- double-layer MgBr$_2$: ML-r²SCAN+rVV10 (remark: this method failed a lab check) ideal work of separation 0.175 J m⁻²
- double-layer Bi$_2$CuSe$_4$: ML-r²SCAN+rVV10 (remark: this method failed a lab check) ideal work of separation 0.363 J m⁻²
- double-layer ZrNI: ML-r²SCAN+rVV10 (remark: this method failed a lab check) ideal work of separation 0.261 J m⁻²
- double-layer Al$_2$Te$_3$: ML-r²SCAN+rVV10 (remark: this method failed a lab check) ideal work of separation 0.221 J m⁻²
- double-layer Mn$_5$As$_2$S$_4$: ML-r²SCAN+rVV10 (remark: this method failed a lab check) ideal work of separation 0.431 J m⁻²
- double-layer GeBr$_4$O$_{12}$: ML-r²SCAN+rVV10 (remark: this method failed a lab check) ideal work of separation 0.418 J m⁻²
- double-layer WAg$_2$Se$_4$: ML-r²SCAN+rVV10 (remark: this method failed a lab check) ideal work of separation 0.280 J m⁻²
- double-layer Nb$_2$PdSe$_6$: ML-r²SCAN+rVV10 (remark: this method failed a lab check) ideal work of separation 0.355 J m⁻²